Estimated by a model fitted to DFT

Within estimated r²SCAN+rVV10, the TiC(100)/SrO(100) interface (remark: this method failed a lab check: work of separation) is found to have a work of separation of 0.62 J/m².
Within estimated r²SCAN+rVV10, the YGe3(010)/Ru5Si3(100) interface is found to have a work of separation of 3.81 J/m².
Within estimated r²SCAN+rVV10, the NiS(11-20)/BiNbO4(010) interface (remark: this method failed a lab check: work of separation) is found to have a work of separation of 0.38 J/m².
the Ru(10-10)/RhTe(10-11) interface was studied in estimated r²SCAN+rVV10, where its work of separation equals 3.2 J/m².
the Ni5Ge3(110)/YN(100) interface was studied in estimated r²SCAN+rVV10 (remark: this method failed a lab check: work of separation), where its work of separation equals 1.89 J/m².
Within estimated r²SCAN+rVV10, I4/mmm WSi2(001) on F-43m TiPtSn(110) (remark: this method failed a lab check: work of separation) is found to have a work of separation of 2.97 J/m².
Within estimated r²SCAN+rVV10, the ScB2(11-20)/ScAl3N4(010) [wurtzite (11-20)] interface (remark: this method failed a lab check: work of separation) is found to have a work of separation of 2.74 J/m².
Within estimated r²SCAN+rVV10, the Cu3Au(100)/Cu2CdGeSe4(001) interface (remark: this method failed a lab check: work of separation) is found to have a work of separation of 1.67 J/m².
Within estimated r²SCAN+rVV10, the Ba2BiSbO6(11-20)/rhombohedral CuAlO2(01-12) interface is found to have a work of separation of 0.95 J/m².
Within estimated r²SCAN+rVV10, the AgAlS2(101)/GaP(110) interface is found to have a work of separation of 0.68 J/m².
the HfSi2(021)/ThRh3(110) interface was studied in estimated r²SCAN+rVV10, where its work of separation equals 4.68 J/m².
the K(111)/WSe2(0001) interface was studied in estimated r²SCAN+rVV10 (remark: this method failed a lab check: work of separation), where its work of separation equals 0.54 J/m².
the LaSe(100)/ThRh3(111) interface was studied in estimated r²SCAN+rVV10, where its work of separation equals 2.19 J/m².
Within estimated r²SCAN+rVV10, the Ti3AlN(100)/BaSe(100) interface (remark: this method failed a lab check: work of separation) is found to have a work of separation of 0.79 J/m².
Within estimated r²SCAN+rVV10, Pm-3m CuAu3(110) on P4/mbm V3B2(100) is found to have a work of separation of 3.98 J/m².
the YAg(110)/Bi2Ir2O7(100) interface was studied in estimated r²SCAN+rVV10, where its work of separation equals 4.07 J/m².
Within estimated r²SCAN+rVV10, the ScAl3(100)/WSe2(0001) interface (remark: this method failed a lab check: work of separation) is found to have a work of separation of 0.54 J/m².
the Li(110)/RuAs2(010) interface was studied in estimated r²SCAN+rVV10 (remark: this method failed a lab check: work of separation), where its work of separation equals 2.12 J/m².
Within estimated r²SCAN+rVV10, the orthorhombic BiVO4(010)/BaZnO2(10-10) interface is found to have a work of separation of 0.95 J/m².
Within estimated r²SCAN+rVV10, NiAl(110) in contact with Ta-terminated Ta2N(10−11) (ε-Fe2N structure) (remark: this method has passed no lab check, and failed one on pairs that react) is found to have a work of separation of 3.97 J/m².
the Ac(110)/ZrB12(100) interface was studied in estimated r²SCAN+rVV10, where its work of separation equals 2.65 J/m².
the TaB(111)/NdSb(100) interface was studied in estimated r²SCAN+rVV10, where its work of separation equals 2.11 J/m².
Within estimated r²SCAN+rVV10, the CuGaSe2(110)/AlGaAs2(100) [zincblende (110)] interface is found to have a work of separation of 1.55 J/m².
the ScAs(100)/Ca2SnO4(010) interface was studied in estimated r²SCAN+rVV10 (remark: this method failed a lab check: work of separation), where its work of separation equals 1.37 J/m².
Within estimated r²SCAN+rVV10, the InTe(100)/NbSe2(0001) interface is found to have a work of separation of 0.5 J/m².
the SrPd5(10-10)/NdCd(100) interface was studied in estimated r²SCAN+rVV10, where its work of separation equals 4.12 J/m².
Within estimated r²SCAN+rVV10, F-43m AlSb(110) on I4/mmm Ba2ZrO4(001) is found to have a work of separation of 0.67 J/m².
P6222 TaGe2(10-11) on R-3m TlSbTe2(11-20) was studied in estimated r²SCAN+rVV10 (remark: this method failed a lab check: work of separation), where its work of separation equals 1.05 J/m².
Within estimated r²SCAN+rVV10, Pm-3n Nb3Sn(111) on Fm-3m Pb(111) is found to have a work of separation of 2.16 J/m².
the ThRh3(100)/NbGa3(001) interface was studied in estimated r²SCAN+rVV10, where its work of separation equals 4.49 J/m².
the monoclinic MoO2(10-1)/RbLuS2(10-14) interface was studied in estimated r²SCAN+rVV10 (remark: this method failed a lab check: work of separation), where its work of separation equals 0.57 J/m².
Within estimated r²SCAN+rVV10, the Zr2Ni(110)/K2Pt(111) interface (remark: this method failed a lab check: work of separation) is found to have a work of separation of 2.03 J/m².